formula & symmetry & method & remark & top zone-centre optical mode [cm^-1] \\
\hline
Hg4TeS3 & P2/c & ML-r2SCAN meta-GGA & without LO-TO splitting & 293 \\
Li2Ni5O10 & C2/m & ML-r2SCANh & without LO-TO splitting & 712 \\
O4 Pb1 Zr1 & I4_1/a & ML-r2SCAN meta-GGA & without LO-TO splitting & 664 \\
Bi4 Li3 Mo6 Nb9 O48 & P-1 & ML-r2SCAN meta-GGA & without LO-TO splitting & 1007 \\
Ce2 Dy2 O7 & Fd-3m & ML-r2SCAN meta-GGA & without LO-TO splitting & 651 \\
Ag1 In3 P2 S2 & P-4m2 & ML-r2SCAN+rVV10 & without LO-TO splitting & 354 \\
Ca2 Cr1 N4 Zn1 & I-42m & ML-r2SCAN meta-GGA & without LO-TO splitting & 855 \\
Ba1 Mo1 O6 Pd1 & P312 & ML-r2SCAN meta-GGA & without LO-TO splitting & 729 \\